Estimated by a model fitted to DFT

ML-predicted hybrid DFT (HSE06) gives the Bi-Fe pair (Bi_Si–Fe_i) in diamond cubic silicon [Fd-3m, #227] a binding energy (positive if they attract) (between neutral defects) of 0.09 eV.
ML-hybrid DFT (HSE06) gives the Si-Si pair (Si_Al–Si_Al) in θ-aluminum oxide a binding energy (positive if they attract) (Fermi level at the valence band's top) of -0.5 eV.
ML-DFT (r2SCAN) gives the Fe–vacancy pair moving on the Hf sublattice in polar orthorhombic hafnia (q=0) a migration barrier of 2.74 eV.
ML-predicted hybrid DFT (HSE06) gives the O-Ti pair (O_N–Ti_Ga) in hexagonal gallium(III) nitride a binding energy (positive if they attract) (O_N(+1) + Ti_Ga(+1) → O_N–Ti_Ga(+2)) of -0.59 eV.
surrogate hybrid DFT (HSE06) gives the Li-Ni pair (Li_Ge–Ni_Ge) in quartz-type germania a binding energy (positive if they attract) (between neutral defects) of 1.81 eV.
ML-predicted DFT (r2SCAN) predicts that migration of the Se interstitial in bixbyite yttria (q=+4) has a migration barrier of 2.02 eV.
ML-predicted hybrid DFT (HSE06) gives the Na-Co pair (Na_Zn–Co_i) in wurtzite zinc(II) oxide a binding energy (positive if they attract) (Na_Zn(-1) + Co_i(+1) → Na_Zn–Co_i(0)) of 0.77 eV.
ML-hybrid DFT (HSE06) predicts that the C-Cl pair (C_i–Cl_i) in beta-gallium(III) oxide [C2/m, #12] (remark: shallow levels aren't counted) has a transition level above valence band (0/-1) of 3.78 eV.